Machine-learning estimates, not calculations

cubic Cu3Au (110) on top of cubic HfN (100) / ML-predicted r2SCAN+rVV10 / work of interfacial separation 2.35 J/m²
cubic NbC (100) on top of cubic NiAl (110) / ML-predicted r2SCAN+rVV10 / work of interfacial separation 2.03 J/m²